Estimated by a model fitted to DFT

{"compound": "C", "space_group": "Fd-3m", "system": "Ge_C-V_C pair", "method": "ML-HSE06", "binding energy (positive if they attract) (Fermi level at the conduction band's bottom) [eV]": 8.46}
{"compound": "HfZrO4", "space_group": "Pc", "system": "complex of P on the O site and Si substituting for Zr, an ordered alloy", "method": "ML-estimated HSE06", "defect-pair binding energy for P_O(-1) + Si_Zr(0) → P_O–Si_Zr(-1) [eV]": 1.39}